# Neural-network predictions for real and hypothetical materials (not simulated directly)

K2Be5As4 in Cmcm, No. 63, temperature: 300; ML-r2SCAN meta-GGA; direction-averaged phonon thermal conductivity of the isotopically pure crystal at 300 K from the Boltzmann transport equation with r2SCAN: 5.1 W m-1 K-1
CuVO3 in P-1; ML-r2SCAN+U (remark: without LO-TO splitting); ω_max(Γ): 848 cm-1
K8SnSb4 in Fd-3m, No. 227; ML-r2SCAN+rVV10; εs: 9.0
half-Heusler ZrCoBi (100)/orthorhombic Ba3P4 (110) interface; ML-r2SCAN+rVV10 with HSE06 band edges; valence band offset (ZrCoBi relative to Ba3P4): 0.09 eV
Hf7Sb in P63/mmc, No. 194, (10-10)-oriented surface; ML-GGA-PBEsol; surface energy γ: 1.72 J/m^2
largely disordered Cr3Zr on top of ZrO2, with 4.5 interfacial O atoms per nm²; ML-r2SCAN meta-GGA (remark: a learned potential made the glass); unrelaxed interfacial separation energy per unit area: 3.78 J/m^2
interface of In0.0625Al0.875Ga0.0625N with InxAl1−xN (x = 0.0625), pseudomorphic on AlN(10−10); ML-HSE06 with spin–orbit coupling (remark: this method failed a lab check); conduction band offset (In0.0625Al0.9375N relative to In0.0625Al0.875Ga0.0625N): 0.08 eV
Nd4O5Se in P-3m1, No. 164; ML-r2SCAN meta-GGA; εs: 17.5
cubic SrN2O6 (100) grown on tetragonal SnO2 (100); ML-r2SCAN+rVV10 (remark: this method failed a lab check); work of separation W_sep: 0.66 J/m^2
LiSnTe2 in C2/c, (22-1) surface; ML-r2SCAN+rVV10; work function φ: 4.82 eV
Cs4Fr3TlBr8 in R-3m, No. 166; ML-r2SCAN+rVV10; mh*: 4.7 m0
Zn0.375Cd0.625Se/In0.5625Ga0.4375As0.625P0.375 on InAs0.0625P0.9375(110); ML-HSE06 with spin–orbit coupling (remark: this method failed a lab check); conduction band offset (In0.5625Ga0.4375As0.625P0.375 relative to Zn0.375Cd0.625Se): -0.08 eV